Formula; Symmetry; Method; Spin-orbit-induced spin splitting in the valence band [meV]
C₁₀H₇N₃O₅Zn; Cc, #9; ML-r2SCAN+SOC; 0.04